Machine-learning estimates, not calculations

compound; symmetry; system; functional; result
zinc-blende aluminum arsenide; F-43m, cubic; defect pair of a Sr atom occupying an Al lattice site and an As vacancy defect (Sr_Al–Vac_As); surrogate HSE06; binding energy (> 0 is attractive) for (Sr_Al–Vac_As)^•• formed from Sr_Al^• + Vac_As^• 2.29 eV
alpha-alumina; -; defect pair of a Lu atom occupying an Al lattice site and an Al vacancy defect (Lu_Al–Vac_Al); ML-HSE06; binding energy (> 0 is attractive) for (Lu_Al–Vac_Al)^× formed from Lu_Al^× + Vac_Al^× 0.84 eV
wurtzite gallium nitride; -; defect pair of a Cl atom occupying a N lattice site and a N vacancy defect (Cl_N–Vac_N); estimated HSE06; binding energy (> 0 is attractive) for (Cl_N–Vac_N)^••• formed from Cl_N^•• + Vac_N^• -0.58 eV
InGaZnO4; P2/m; Mg on Ga's site next to Re on Zn's site, an ordered alloy; ML-predicted HSE06; binding energy (> 0 is attractive) for (Mg_Ga–Re_Zn)^••• formed from Mg_Ga′ + Re_Zn^•••• 1.25 eV
wurtzite aluminum nitride; P6_3mc, hexagonal; defect pair of a Ca atom occupying an Al lattice site and a N self-interstitial (Ca_Al–N_i); ML-HSE06; binding energy (> 0 is attractive) for E_F at the VBM 1.21 eV
orthorhombic disilicon dinitride oxide (Si2N2O); Cmc2_1, orthorhombic; defect pair of a Na atom occupying a Si lattice site and an O vacancy defect (Na_Si–Vac_O); estimated HSE06; binding energy (> 0 is attractive) for (Na_Si–Vac_O)′′′ formed from Na_Si′′′ + Vac_O^× 1.41 eV
HfZrO4; Pc; Ge on Zr's site next to Ta on Hf's site, an ordered alloy; ML-HSE06; binding energy (> 0 is attractive) for (Ge_Zr–Ta_Hf)′′ formed from Ge_Zr′′ + Ta_Hf^× 0.21 eV
zinc-blende gallium arsenide; -; defect pair of a Ga-on-As antisite defect and a Ta atom occupying a Ga lattice site (Ga_As–Ta_Ga); ML-predicted HSE06; binding energy (> 0 is attractive) for (Ga_As–Ta_Ga)^× formed from Ga_As′ + Ta_Ga^• 1.66 eV
4H-SiC; P63mc; C on Si's site next to Cu on C's site; ML-predicted HSE06; binding energy (> 0 is attractive) for neutral defects 2.08 eV
c-silicon; -; defect pair of substitutional P and a Mn interstitial (P_Si–Mn_i); surrogate HSE06; binding energy (> 0 is attractive) for neutral defects 0.38 eV
CuAu-type In0.5Ga0.5As; -; defect pair of a Se atom occupying an As lattice site and a Li interstitial (Se_As–Li_i), compositionally ordered alloy; ML-predicted HSE06; binding energy (> 0 is attractive) for (Se_As–Li_i)^•• formed from Se_As^• + Li_i^• -0.41 eV
α-tin monoxide; P4/nmm, tetragonal; defect pair of a Si atom occupying a Sn lattice site and a Be interstitial (Si_Sn–Be_i); ML-estimated HSE06; binding energy (> 0 is attractive) for neutral defects 0.47 eV